Estimates for ideal, clean interfaces

a cubic MgAu(100)/antifluorite Li2O(111) junction was studied in surrogate r²SCAN+rVV10 (remark: this method failed a lab check: work of separation), where its ideal work of separation equals 0.58 J/m^2.
a cubic CdTe(100)/tetragonal Sr4P2O(001) junction was studied in surrogate r²SCAN+rVV10, where its ideal work of separation equals 0.83 J/m^2.
a cubic V3Si(100)/cubic BaSnO3(100) junction was studied in surrogate r²SCAN+rVV10 (remark: this method failed a lab check: work of separation), where its ideal work of separation equals 2.82 J/m^2.
Within surrogate r²SCAN+rVV10, a cubic Ti2C(111)/hexagonal Mg(10-10) junction is found to have an ideal work of separation of 2.91 J/m^2.
a hexagonal Ti(10-10)/tetragonal MnIr(101) junction was studied in surrogate r²SCAN+rVV10, where its ideal work of separation equals 4.68 J/m^2.
Within surrogate r²SCAN+rVV10, a cubic RuAl(111)/tetragonal SrHBr(001) junction (remark: this method failed a lab check: work of separation) is found to have an ideal work of separation of 0.69 J/m^2.
Within surrogate r²SCAN+rVV10, a cubic V3Ge(100)/C15 MgCu2(100) junction is found to have an ideal work of separation of 3.49 J/m^2.
Within surrogate r²SCAN+rVV10, Pm-3m SrHg(110) on Pnma SrSnO3(010) (remark: this method failed a lab check: work of separation) is found to have an ideal work of separation of 2.16 J/m^2.